Surrogate-model predictions

When cubic TiIr3(111) on top of cubic YIr2(111) is calculated with ML-estimated r²SCAN+rVV10, the work of separation W_sep is 4.6 J/m^2.
We ran ML-estimated r²SCAN+rVV10 on Pbca ZnAs(100) on R-3m RbSmO2(10-14) and found that its work of separation W_sep is 0.7 J/m^2.
We ran ML-estimated r²SCAN+rVV10 on tetragonal MnGa(001) on top of hexagonal WS2(0001) (remark: this method failed a lab check: work of separation) and found that its work of separation W_sep is 1.2 J/m^2.
When CsCl-type HoHg(100) on top of tetragonal BiOI(001) is calculated with ML-estimated r²SCAN+rVV10 (remark: this method failed a lab check: work of separation), the work of separation W_sep is 1.5 J/m^2.
We ran ML-estimated r²SCAN+rVV10 on Fm-3m Pd(110) on Pnma GdScO3(110) (remark: this method failed a lab check: work of separation) and found that its work of separation W_sep is 1.5 J/m^2.
We ran ML-estimated r²SCAN+rVV10 on α2-Ti3Al(0001) on top of cubic BaF2(111) (remark: this method failed a lab check: work of separation) and found that its work of separation W_sep is 0.9 J/m^2.
When orthorhombic Cu2SnTe3(121) on top of orthorhombic BaGeO3(001) is calculated with ML-estimated r²SCAN+rVV10 (remark: this method failed a lab check: work of separation), the work of separation W_sep is 0.6 J/m^2.
When Pm-3m TmAu(111) on Pnma ZrPtGe(001) is calculated with ML-estimated r²SCAN+rVV10, the work of separation W_sep is 3.1 J/m^2.
When trigonal SrMg2N2(0001) on top of fluorite ThO2(111) is calculated with ML-estimated r²SCAN+rVV10, the work of separation W_sep is 0.8 J/m^2.
When trigonal Ta2C(10-10) on top of tetragonal W5Si3(100) is calculated with ML-estimated r²SCAN+rVV10, the work of separation W_sep is 4.1 J/m^2.
When fcc Co(100) on top of rhombohedral RbErS2(10-11) is calculated with ML-estimated r²SCAN+rVV10 (remark: this method failed a lab check: work of separation), the work of separation W_sep is 1.1 J/m^2.
When hexagonal LaCu2(0001) on top of zircon-type CaCrO4(100) is calculated with ML-estimated r²SCAN+rVV10 (remark: this method failed a lab check: work of separation), the work of separation W_sep is 2.9 J/m^2.